| formula | space group | case | method | remark | result |
|---|---|---|---|---|---|
| hexagonal GeW$_2$O$_8$ | P6$_3$cm | - | ML-r2SCAN+U | - | formation energy -2.01 eV/atom |
| tetragonal SrRu$_4$Sn$_6$ | P4/nmm | - | ML-r²SCAN | - | formation energy -0.23 eV/atom |
| AlP(110)/KErTe$_2$(0001) heterostructure | - | - | ML-r2SCAN+rVV10 with HSE06 band edges | 4f levels left out | valence offset (film less substrate) -2.16 eV |
| Er3Ta6In4Co2Ru11 | P-6m2 | - | ML-r²SCAN | - | shear modulus 76 GPa |
| orthorhombic Ca$_2$Al | Cmcm | (001) surface plane | ML-PBEsol | - | work function 3.03 eV |
| monoclinic Na$_3$La$_2$YSi$_6$O$_{18}$ | Pm | (10$\bar{1}$) surface plane | ML-r²SCAN | - | surface energy 1.07 J/m2 |
| Na3BP2 | P21/c | Be on B's site, in the growth that favours it most | ML-r2SCAN with HSE06 band edges | further charges may be stable | formation energy with Fermi level in mid gap 0.65 eV |
| trigonal Sc$_2$O$_2$S (scandium oxysulfide) | P$\bar{3}$m1 | - | ML-r²SCAN | - | estimated band gap 2.45 eV |
| rhombohedral Ra$_3$MoO$_6$ | R$\bar{3}$ | - | ML-r²SCAN | - | bulk modulus 83 GPa |
| hexagonal BaFe$_2$CuO$_5$ | P$\bar{6}$m2 | - | ML-r²SCAN | - | bulk modulus 137 GPa |
| monolayer WSSe (S side down) on V(110) | - | - | ML-r2SCAN+rVV10 with HSE06 band edges | this method failed a lab check | electron barrier 0.73 eV |
| amorphous Al45Bi35Mg20 oxide | - | - | ML-r2SCAN with HSE06's shift | a learned potential made the glass; this method failed a lab check | estimated Tauc gap 3.74 eV |
| triclinic Zn$_{13}$In$_2$Co$_3$Au$_2$ | P$\bar{1}$ | Co_Zn + Zn_Co antisite pair, charge: 0 | ML-r²SCAN | - | energy to exchange two nearby atoms -0.07 eV |
| interface of CaSn$_{0.5}$Ge$_{0.5}$O$_3$ with SrSnO$_3$, (001) orientation, at the in-plane lattice constant of LSAT | - | - | an ML model of a dielectric-dependent hybrid with spin–orbit coupling | this method failed a lab check | electron barrier from the first layer into the second -0.17 eV |
| NaH(100)/AlF$_3$(10$\bar{1}$4) heterostructure | - | - | ML-r2SCAN+rVV10 with HSE06 band edges | - | valence offset (film less substrate) 6.15 eV |
| monoclinic Nb$_8$TlC$_4$ | C2/m | - | ML-r²SCAN | - | phonon-limited resistivity at 300 K 71 μΩ cm |
| monoclinic PbY$_2$F$_8$ | C2/m | - | ML-r²SCAN | - | mean lattice thermal conductivity with one isotope of each element at 300 K by the Boltzmann equation in r2SCAN 2.02 W/(m K) |
| orthorhombic Ti$_3$Ru$_2$OsP$_3$ | Amm2 | - | ML-r2SCAN+rVV10 | - | bulk modulus 247 GPa |
| C34H30O8 | P-1 | - | ML-r2SCAN+rVV10 | - | shear modulus 5.8 GPa |
| PuGaCu2Si | P2/m | - | ML-r²SCAN | - | formation energy -0.42 eV/atom |
| orthorhombic MnB$_4$O$_7$ (manganese tetraborate) | Cmcm | - | ML-r2SCAN+U | - | mean electron effective mass 13.1 m_e |
| NaLaNb2O7 | I-4m2 | - | ML-HSE06 | - | electronic permittivity 4.11 |
| Ge4O3S | P-1 | O vacancy | ML-HSE06 | further charges may be stable | transition level above valence band (0/-1) 1.56 eV |
| tetragonal Y$_6$Al$_3$ZnGa$_5$Rh$_2$ | P$\bar{4}$m2 | - | ML-r²SCAN | - | bulk modulus 87 GPa |